Surrogate-model predictions

molybdenum phosphide (0001)/tetragonal zirconia(101)
functional: surrogate r2SCAN+rVV10
remark: this method failed a lab check: work of separation
work of interfacial separation: 2 J/m²

BaMoO3(110)/Sr2In2O5(100)
functional: surrogate r2SCAN+rVV10
remark: this method failed a lab check: work of separation
work of interfacial separation: 2.8 J/m²